README: all listed values are machine-learned estimates of what the stated method would give and should not be cited as calculations or measurements. Some random noise has been added.

The table lists the surrogate HSE06 hybrid DFT capture energy (drop in energy on adding one neutral interstitial to the neutral cluster) for the Nb interstitial trapped by a vacancy decorated with three Si on adjacent substitutional sites in diamond-cubic Ge (Fd-3m, no. 227) as about 3.4 eV.
The surrogate HSE06 hybrid DFT value of the pair binding energy for neutral defects (positive if bound) for a complex of a substitutional gallium impurity and sodium in an interstitial position in germanium is 1.2 eV.
Method: surrogate HSE06 hybrid DFT; property: binding energy E_b (> 0 is attractive) for neutral pair from neutral constituents; structure: Ag on Ge's site next to Ni on Si's site in zinc-blende SiGe (F-43m, an ordered alloy); value: 0.6 eV.
Question: For the complex formed by substitutional Zn and a N interstitial in diamond cubic elemental silicon (Fd-3m), what is the binding energy (positive if they attract) (between neutral defects) in surrogate HSE06 hybrid DFT? Answer: about 1.5 eV.
The incremental interstitial binding energy obtained with surrogate HSE06 hybrid DFT for a vacancy with one C on neighbouring lattice sites in diamond cubic Si after capturing an extra vanadium atom between lattice sites (remark: all defects neutral) is about 4.4 eV.
System: the complex formed by substitutional Co on the Si site and substitutional N on the Ge site in zinc-blende SiGe (alloy in an ordered configuration); functional: surrogate HSE06 hybrid DFT; E$_{bind}$ (positive = bound) for neutral pair from neutral constituents: about 1.88 eV.
Q: What is the surrogate HSE06 hybrid DFT total binding energy (neutral cluster relative to all its separate neutral parts, positive if bound) for a complex of one vacancy and three Be and one Zn on adjoining lattice sites in diamond cubic Si (Fd-3m)? A: about 5.94 eV.
At the surrogate HSE06 hybrid DFT level, the binding energy E_b (positive if bound) for neutral defects for sulfur on the silicon site adjacent to fluorine on the silicon site in zinc-blende Si0.5Ge0.5 (F-43m, compositionally ordered alloy) is about 1.2 eV.
Question: For Nb on Ge's site next to interstitial Hf in diamond-cubic Ge (Fd-3m), what is the association energy (neutral pair from neutral constituents, > 0 is attractive) in surrogate HSE06 hybrid DFT? Answer: 1.8 eV.
System: a single In3AlV defect in diamond-cubic Ge (Fd-3m); functional: surrogate HSE06 hybrid DFT; overall cluster binding energy (all species neutral, positive when more stable than the fully separated parts): 3.7 eV.
The surrogate HSE06 hybrid DFT overall cluster binding energy (all species neutral, positive when more stable than the fully separated parts) for the vacancy-centred Ge3MgV cluster in diamond cubic Si (Fd-3m) is 4.1 eV.
